Estimated by a model fitted to DFT

ML-DFT-HSE06 predicts that the lanthanum-lithium pair (La(Al)–Li(i)) in alpha-Al2O3 (R-3c) (remark: shallow levels aren't counted) has a (2+/+) level relative to the valence band maximum of 0.58 eV.
surrogate DFT-HSE06 gives the phosphorus-fluorine pair (P(Hf)–F(i)) in monoclinic HfO2 (remark: shallow levels aren't counted) a (2+/+) level relative to the valence band maximum of 0.29 eV.
estimated DFT-HSE06 predicts that the copper-magnesium pair (CuZr–MgZr) in monoclinic ZrO2 (remark: shallow levels aren't counted) has an acceptor ionization energy (0/−) of 0.93 eV.
ML-estimated DFT-HSE06 gives As on N's site next to a vacancy of N in wurtzite AlN (P63mc) (remark: shallow levels aren't counted) a (3+/2+) level relative to the valence band maximum of 0.92 eV.